312 MAX phase Hf3SnC2 by ML-DFT-r2SCAN -> predicted Eg (with SOC) 0.00 eV
orthorhombic NiAlTe (Pca21, No. 29) by ML-DFT-r2SCAN -> predicted Eg (with SOC) 0.00 eV
tetragonal Tl3Mg2F7 (I4/mmm, No. 139) by ML-DFT-HSE06 -> predicted Eg (with SOC) 4.48 eV
tetragonal PtCu3Ag2 (I41md, No. 109) by ML-DFT-r2SCAN -> predicted Eg (with SOC) 0.00 eV
monoclinic CsRbY2ZrS6 (C2/m, No. 12) by ML-DFT-HSE06 -> predicted Eg (with SOC) 2.79 eV
tetragonal NbCrPt2 (P4/mmm, No. 123) by ML-DFT-r2SCAN -> predicted Eg (with SOC) 0.00 eV
W2NiO3 (Pm) by ML-r²SCAN+rVV10 -> predicted Eg (with SOC) 0.01 eV
FrKB6H10F2 (P-1) by ML-DFT-HSE06 -> predicted Eg (with SOC) 6.52 eV